Estimates, from a fitted model

For each compound: ML-estimated a-axis lattice constant [ångströms]; ML-estimated melting point T_m [K]; ML-estimated formation energy [eV atom⁻¹]; ML-estimated total thermal conductivity [W/(m K)]; ML-estimated Young's modulus E [GPa]
NaPd₁₃ (Fm3̄c, no. 226) is 7.86, 1646, -0.05, 48.0, 139
Li0.62Cu0.38 (P6/mmm) is 4.908, 663, -0.03, 89, 36.1
Nd₂Pd₂Pb (P4/mbm, no. 127) is 7.86, 1502, -0.9, 15.2, 77
Li₀.₂Na₀.₈GaSe₂ (I4̄2d, no. 122) is 7.01, 1005, -1.0, 1.53, 32.1
DyCdSi0.37Al0.63 (P-62m) is 7.88, 1481, -0.57, 3.44, 132
Mg₃SmBi₂ (P3̄m1, no. 164) is 4.726, 1256, -0.55, 2.08, 65
NaNiC₂ (P4/mmm, no. 123) is 3.491, 1198, 0.15, 11.1, 78
Fe₂ZnTiO₆ (P4mm, no. 99) is 4.434, 1609, -2.2, 4.47, 186